Approximate values from a learned model for known or invented materials (not first-principles results)

1. orthorhombic LaCoO<sub>3</sub> [Pnma]: ML-r2SCAN meta-GGA static k value 29
2. SrIn2S4 [Fddd], Na on Sr's site: ML-DD-RSH-CAM (remark: further charges may be stable) (0/1-) defect level above the top of the valence band 0.7 eV
3. H-terminated diamond (100) with an AuCu overlayer: ML-r2SCAN with HSE06 band edges (remark: this method failed a lab check) n-type SBH 4.9 eV
4. DyTa4Ga [P6/mmm]: ML-r2SCAN meta-GGA modulus of rigidity 59 GPa